compound & symmetry & system & method & remark & result \\
\hline
rhombohedral Be$_{2}$SO & R3m, no. 160 & - & ML-r2SCAN & - & bulk modulus 142 GPa \\
tetragonal Sc$_{3}$MgCu$_{2}$ & P4/mmm, no. 123 & - & ML-r2SCAN & - & bulk modulus 72 GPa \\
glassy Ti-Zr-Si-Ge-O (cation ratio Ti:Zr:Si:Ge = 55:30:11:4) & - & - & ML-r²SCAN+rVV10 & a learned potential made the glass & density 4.2 g/cm³ \\
Au(110)/1L-arsenene contact & - & - & ML-r²SCAN+rVV10 & - & unrelaxed work of separation 1.0 J/m² \\
orthorhombic Ti$_{8}$Bi$_{9}$TePd$_{5}$ & Pbcm, no. 57 & - & ML-r2SCAN & - & plasma frequency 2.1 eV \\
cubic PtIn$_{2}$(111)/cubic SrTiO$_{3}$(100) stack & - & - & ML-r²SCAN+rVV10 with HSE06 band edges & this method failed a lab check & electron barrier 0.2 eV \\
orthorhombic Ti$_{12}$Mn$_{7}$Al$_{12}$Ge & Pmm2, no. 25 & - & ML-r2SCAN & - & shear modulus 76 GPa \\
Fm-3m Ag(111) on F-43m GaP(111)A, fit 2 & - & - & ML-r²SCAN+rVV10 & this method failed a lab check & work of separation 1.4 J/m² \\
V9Fe14Ir9 & R-3m & - & ML-r2SCAN & - & predicted band gap 0.0 eV \\
AlAs/Si0.78125Ge0.21875 on GaAs(110) & - & - & ML-HSE06 + spin-orbit coupling & this method failed a lab check & electron barrier from the first layer into the second -0.3 eV \\
rhombohedral Ba$_{3}$NiO$_{4}$ & R$\bar{3}$, no. 148 & - & ML-r²SCAN and HSE06 & - & electronic permittivity 3.9 \\
zircon-type AmSiO$_{4}$ & - & v$_{\mathrm{Si}}$ migration, ion charge: 2, path: the easiest & ML-HSE06 on a learned potential's paths & - & migration barrier 2.4 eV \\
monoclinic lithium metagermanate & C2/c, no. 15 & point defect v$_{\mathrm{Li}}^{×}$, Li-rich conditions & ML-r2SCAN & - & defect formation energy 5.2 eV \\
orthorhombic Sc$_{4}$SbNb$_{3}$O$_{16}$ & Pmm2, no. 25 & - & ML-PBEsol & - & static permittivity 50 \\
monoclinic Sr$_{4}$Ca$_{8}$Bi$_{6}$S$_{3}$ & C2/c, no. 15 & point defect v$_{\mathrm{S}}^{×}$, S-rich conditions & ML-r2SCAN & - & defect formation energy 5.2 eV \\
Ca2Ga2O5 & Pbca & (210) surface & an ML model of the study of adsorption in HSE06+D4 (starting from r²SCAN's structures) & - & adsorption energy of OH by HSE06+D4 0.8 eV \\
glassy silicon scandium oxide (Si$_{0.97}$Sc$_{0.03}$O$_{1.985}$) & - & - & ML-HSE06 & a learned potential made the glass & predicted gap with tail states 6.3 eV \\
BaThInP3 & Cmcm & interstitial P & ML-HSE06 & further charges may be stable & transition level above valence band (0/-1) 0.9 eV \\
P4/mmm SrNb4O6(001) on Pnma Cr3C2(001) & - & - & ML-r²SCAN+rVV10 & this method failed a lab check & work of separation 2.4 J/m² \\
glassy S-Ga-Ge (21 at.% Ga and 17 at.% Ge, balance S) & - & - & ML-HSE06 & a learned potential made the glass & predicted gap without tail states 2.9 eV \\
monoclinic BeThAs$_{2}$ & P2/m, no. 10 & - & ML-r²SCAN+rVV10 & - & hole mass 0.4 m_e \\
(111) cubic Na$_{2}$VMnH$_{6}$ surface & Fm$\bar{3}$m, no. 225 & from the bulk band edges & ML-r2SCAN & - & ionization energy 2.8 eV \\
glassy SiAlLaON (26.8 at.% Si, 7.7 at.% Al, 2.2 at.% La, 52.5 at.% O and 10.7 at.% N) & - & - & ML-HSE06 & a learned potential made the glass & predicted gap with tail states 4.8 eV \\
hexagonal hafnium metal & P6/mmm, no. 191 & dilute solid solution of cobalt & ML-r2SCAN & - & heat of solution from its element 1.0 eV \\
a-Hf$_{0.8}$Y$_{0.2}$O$_{1.16}$N$_{0.5}$ deposited on 4H-SiC & - & - & ML-r²SCAN with hybrid band edges & a learned potential made the glass; this method failed a lab check & electron barrier 0.1 eV \\
rhombohedral Sr$_{3}$V$_{2}$O$_{8}$(0001)/cubic SrTiO$_{3}$(100) junction, coincidence cell 3 & - & - & ML-r²SCAN+rVV10 with HSE06 band edges & - & valence offset (film less substrate) -0.7 eV \\
tetragonal Pd$_{4}$Hg$_{5}$Te & P$\bar{4}$m2, no. 115 & - & ML-r²SCAN+rVV10 & - & energy of formation -0.2 eV/atom \\
(111) tetragonal Mn$_{3}$PdPt$_{12}$ surface & P4/mmm, no. 123 & - & ML-r2SCAN & - & work function 5.0 eV \\
monoclinic Rb$_{3}$Ca$_{2}$PaO$_{6}$ & C2/m, no. 12 & - & ML-HSE06 & - & predicted band gap 5.2 eV \\
monoclinic Tm$_{2}$As$_{5}$P$_{5}$ & P2$_{1}$/m, no. 11 & - & ML-r2SCAN & - & static permittivity 17 \\
hexagonal Ba$_{4}$Ta$_{2}$O$_{9}$ & P$\bar{6}$, no. 174 & temp. 300 K & ML-r2SCAN & - & isotopically pure lattice thermal conductivity 1.3 W/(m K) \\
rhombohedral RhIrPt$_{2}$ & R3m, no. 160 & - & ML-r2SCAN & - & shear modulus 114 GPa \\